Na₃RhAl₂Sn₃ (P6̄2m), (101̄0) facet; ML-DFT-r2SCAN; vacuum work function: 3.13 eV
amorphous 57.3SnO₂-25TeO₂-13.5SiO₂-4.2Ga₂O₃ (mol%); ML-DFT-r2SCAN (remark: a learned potential made the glass); static dielectric constant: 13.3
PbZn11S12 (C2), (021) surface, from the bulk band edges; ML-DFT-HSE06; VBM depth below vacuum: 6.10 eV
YSc₂GaGe (P4/mmm); ML-DFT-r2SCAN; bulk modulus: 75 GPa